Estimates for ideal, clean interfaces

surrogate r2SCAN+rVV10 gives cubic Bi₂Ir₂O₇(100) grown on tetragonal Ba₂ZrS₄(001) (remark: this method failed a lab check: work of separation) an interface separation energy of 1.22 J/m^2.
surrogate r2SCAN+rVV10 predicts that cubic NdPt₂(100) grown on tetragonal YSi₂(001) has an interface separation energy of 3.54 J/m^2.
surrogate r2SCAN+rVV10 gives cubic LaRh₂(100) grown on cubic PaIr₃(100) an interface separation energy of 3.87 J/m^2.
surrogate r2SCAN+rVV10 gives P4/nmm Bi2OS2(001) on I-42m Ag2ZnSnS4(001) an interface separation energy of 0.53 J/m^2.
surrogate r2SCAN+rVV10 gives Ag(001) on TiO2(001) (brookite structure) (remark: this method failed a lab check: a work of adhesion's change between two substrates) a work of interfacial separation per unit area of 0.73 J/m^2.
surrogate r2SCAN+rVV10 predicts that Fm-3m Al(110) on Pm-3m HoTl(110) has an interface separation energy of 1.91 J/m^2.
surrogate r2SCAN+rVV10 gives hexagonal Nb₃S₄(11-20) grown on rhombohedral PtTe(0001) an interface separation energy of 0.39 J/m^2.
surrogate r2SCAN+rVV10 predicts that trigonal SrZn₂P₂(0001) grown on trigonal SrMg₂N₂(0001) has an interface separation energy of 1.15 J/m^2.